Output of a DFT surrogate for real and hypothetical materials.

Mg3Zn2O [Cmcm], (130) surface plane
functional: ML-r²SCAN+rVV10
work function: 3.54 eV

Mo3Ge3Al2 [Cmcm], (130) surface
functional: ML-DFT (r2SCAN)
work function: 4.47 eV

Co5Pd3 [Cmmm], (111) surface plane
functional: ML-DFT (r2SCAN)
work function: 4.53 eV

Ni2GaSi2 [P6_3/mmc], (10-11) surface plane
functional: ML-DFT (PBEsol)
work function: 4.67 eV

MoBeGa [Pnma], (112) surface plane
functional: ML-DFT (r2SCAN)
work function: 4.69 eV

Zr3Pd4Sb4 [Pm], (010) surface
functional: ML-r²SCAN+rVV10
work function: 4.28 eV

HfTaW2C4 [P-3m1], (02-21) surface plane
functional: ML-DFT (r2SCAN)
work function: 3.91 eV

CaAg2B2 [I4/mmm], (102) surface plane
functional: ML-DFT (r2SCAN)
work function: 3.38 eV

Y4N3 [C2/m], (011) surface plane
functional: ML-DFT (r2SCAN)
work function: 2.94 eV

Ti8Ge [I4/mmm], (301) surface plane
functional: ML-DFT (r2SCAN)
work function: 4.31 eV

La2TlCo5Cu2 [R-3m], (11-20) surface plane
functional: ML-DFT (r2SCAN)
work function: 3.39 eV

BeFe3SiIr2 [Fm-3m], (111) surface plane
functional: ML-DFT (r2SCAN)
work function: 4.51 eV